Be8AlGa3P4N16 [P-1] / ML-r²SCAN / Young's modulus: 375 GPa
hexagonal Mg6IrCu2 [P-62m] / ML-r²SCAN / Young's modulus: 84 GPa
tetragonal CsCo5Cu2Te4S4 [P4mm] / ML-r²SCAN / Young's modulus: 49.2 GPa
cubic Fr2LiGdBr6 [Fm-3m] / ML-r2SCAN+rVV10 / Young's modulus: 29.7 GPa
tetragonal Pd2TiAl2 [P4/mbm] / ML-r²SCAN / Young's modulus: 164 GPa
orthorhombic Y4NiAs3P2Rh2 [Cmc2_1] / ML-r²SCAN / Young's modulus: 145 GPa
orthorhombic Ce5Ga2As [Pmmm] / ML-r²SCAN / Young's modulus: 69 GPa
NaCr2H7 [C2/c] / ML-r²SCAN / Young's modulus: 64 GPa